rhombohedral ZnIrF6 [R-3]
functional: ML-r2SCAN and HSE06
ε_s: 5.7

Ba5Ca6Cd4W5O30 [R3]
functional: ML-r2SCAN
ε_s: 28